The following values are all machine-learning estimates of the named functional's results, rather than calculations or measurements. Some random noise has been added.

If you need the binding energy of the complex (neutral pair from neutral constituents, positive = bound) for the Re_{Ga}–Co_{i} center in alpha-gallium(III) nitride, ML-HSE06 gives 2.0 eV.
What does ML-HSE06 give for the binding energy (positive if they attract) (between neutral defects) of a vacancy of Ti next to Sn on Ti's site in rutile TiO2 (P42/mnm)? -0.1 eV.
ML-HSE06 pair binding energy (positive = bound) for neutral pair from neutral constituents for the (N_{S}–O_{S}) defect complex in 2H-tungsten disulphide: about 0.0 eV.
Q: What is the ML-HSE06 binding energy of the complex (positive if bound) for neutral defects for As on O's site next to interstitial vanadium in monoclinic ZrO2 (P21/c)? A: 3.66 eV.
Property: binding energy (positive if they attract) (between neutral defects); system: interstitial O next to interstitial S in C (Fd-3m); ML-HSE06 value: 2.67 eV.
Applied to interstitial Co next to interstitial H in bixbyite In2O3 (Ia-3), ML-HSE06 gives the binding energy Eb for neutral defects (energy cost of separating the pair) as about 0.8 eV.
For a complex of a substitutional Bi impurity at the O site and the Li interstitial (Bi_O–Li_i) in rutile GeO2 (P4_2/mnm), the ML-HSE06 binding energy (> 0 is attractive) for neutral pair from neutral constituents is about 1.3 eV.
We consider a complex of a Hf interstitial and a Hf interstitial in 3C-SiC, for which the ML-HSE06 binding energy of the complex (neutral defects, energy released on pairing) is about 3.0 eV.
Estimated binding energy (positive if they attract) (between neutral defects) for Sn(Mg)-Vac(Mg) in B1 MgO (ML-HSE06): about 5.86 eV.
According to ML-HSE06, the binding energy (positive if they attract) (between neutral defects) for a vanadium dopant on a Cd site adjacent to a Mo interstitial in cadmium telluride equals 2.59 eV.
Question: For a vacancy of O next to In on Be's site in wurtzite BeO (P63mc), what is the E_b for neutral defects (positive if bound) in ML-HSE06? Answer: 2.23 eV.
This section concerns the Bi_Te–Se_Te pair in zinc telluride (F-43m), whose binding energy (positive if they attract) (between neutral defects) in ML-HSE06 is 0.2 eV.
Method: ML-HSE06; property: pair binding energy (neutral pair from neutral constituents, positive means attraction); structure: the W_{Hf}-Agᵢ associate in ferroelectric orthorhombic HfO₂; value: 4.27 eV.
Checked the ML-HSE06 pairing energy (neutral defects, energy released on pairing) for the S–F complex (S_i–F_Se) in 2H-tungsten(IV) selenide (P6_3/mmc, hexagonal) and got about 2.4 eV.
We consider Re on B's site next to interstitial Nb in cubic BAs (F-43m), for which the ML-HSE06 binding energy E_b for neutral defects (> 0 is attractive) is about 1.0 eV.
The short answer is that the ML-HSE06 binding energy (positive if they attract) (between neutral defects) for C on O's site next to interstitial F in wurtzite BeO (P63mc) is 4.68 eV.
